Estimates, from a fitted model

Each compound, then its ML-estimated melting temperature T_m [kelvin]
La2Mg2Al12Au3: 1400
KCuBr3: 670
TlCl₃: 440
YTaFe₄Se₆O₂₀: 1100
Pr6I2Ge5Hg2O20: 1600
K₈PbO₆: 1100
Cs5CeRuBr6Cl6: 760
Cs3BiBr6: 870
BrF: 250
Cu₃S: 1100
NPtSi: 1600
GaSn: 400
Ba₃IrN₃ [No. 63]: 1300
Ag₁₀Ge₂S₉: 1100
HoO: 2900
Tb₃NbO₇: 2300
Na₃PrCl₆: 840
Li₂Y: 690
Hf5Si3 [P63/mcm]: 2800
MoI4O: 570
BaV₂SnO₈: 1600
Tm₂Sc₃Tl₃ZnS₁₀: 1500
Nd₂₆Ni₈In₉: 1100
K2Sb4O11: 1600